Neural-network predictions for real and hypothetical materials (not simulated directly).

Within ML-r2SCAN, MnFeSb₂ [Amm2, no. 38] is found to have a transport spin polarisation of 61 %.
Within ML-r2SCAN, BaMg₃Au₂ [C2/m, no. 12] is found to have an Im ε_inter at ħω = 0.75 eV of 61.
RbMn(SeO4)2 [C2/m] was studied in ML-r²SCAN+U, where its hole DOS effective mass equals 9.2 m_e.
Within ML-r²SCAN+U, CuHf₂O₅ [P2₁/c, no. 14] is found to have a mean atomic volume of 11.4 Å3/atom.
Zr₅CuAs₃ [P6₃/mcm, no. 193] was studied in ML-r2SCAN, where its maximum Drude plasma frequency equals 3.75 eV.
N on O's site in Sc2ZrO5 [Pnma] was studied in ML-HSE06 (remark: further charges may be stable), where its Ec − ε(0/-) equals 3.19 eV.
HfNbMg₆ [P6̄m2, no. 187] was studied in ML-r2SCAN, where its reflectivity (633 nm) equals 57.6 %.
K₆WIn₄ [P6₃mc, no. 186] was studied in ML-r²SCAN+rVV10, where its spacing of the two lowest CBs equals 0.16 eV.
Within ML-r²SCAN+rVV10, PmBr₃ [R3̄, no. 148] is found to have an energy of cohesion of 4.32 eV atom⁻¹.
Sc4Os6AlSi [P-3m1] was studied in ML-r2SCAN, where its transport spin polarisation equals 1 %.
BaCa₂Te₃ [P3̄m1, no. 164] was studied in ML-r²SCAN+rVV10 and r²SCAN, where its polaron binding energy for holes equals 33 meV.
RbNaNpBr6 [P-31c] was studied in ML-r²SCAN+rVV10, where its mean atomic volume equals 38.3 Å3/atom.